Machine-learning estimates, not calculations

compound	functional	remark	work of separation W_sep [J/m2]
ThRh₃(110) [Pm-3m] on a CdGeAs₂(101) [I-42d] substrate	surrogate r²SCAN+rVV10	this method failed a lab check: work of separation	3.2
BiI₃(0001) [R-3] on a Bi₂Te₃(0001) [R-3m] substrate	surrogate r²SCAN+rVV10	-	0.2
F-43m NiMnSb(110) on Pm-3m ThRh3(100)	surrogate r²SCAN+rVV10	-	4
P21/m TaS3(10-2) on I41md TaP(001)	surrogate r²SCAN+rVV10	-	2.9
ScAl₃(100) [Pm-3m] on a LuNiSb(100) [F-43m] substrate	surrogate r²SCAN+rVV10	this method failed a lab check: work of separation	2.5
LuMg(110) [Pm-3m] on a SiO₂(10-10) [P3₂21] substrate	surrogate r²SCAN+rVV10	this method failed a lab check: work of separation	3.6
Pt(100) [Fm-3m] on an YCu₅(0001) [P6/mmm] substrate	surrogate r²SCAN+rVV10	-	5.1
NbB(001) [Cmcm] on an AgScO₂(0001) [R-3m] substrate	surrogate r²SCAN+rVV10	this method failed a lab check: work of separation	2.3
CuZn(110) on a ZrSiO₄(100) substrate	surrogate r²SCAN+rVV10	this method failed a lab check: a work of adhesion's change between two substrates	0.8
Ni₂Si(001) [Pnma] on a NbIr(101) [P4/mmm] substrate	surrogate r²SCAN+rVV10	-	4.4
Mo(100) [Im-3m] on a TaO₂(100) [P4₂/mnm] substrate	surrogate r²SCAN+rVV10	-	2.4
Pnnm FeP2(101) on P-4m2 AlGaAs2(001) [zincblende (100)]	surrogate r²SCAN+rVV10	-	1.6